Surrogate-model predictions

| Formula | Case | Theory | Remark | Transition level above valence band (+2/+1) [eV] |
|---|---|---|---|---|
| magnesium monoxide (MgO) | complex of a Sc substitutional on Mg and an Y substitutional on Mg | estimated HSE | shallow levels aren't counted | 5.63 |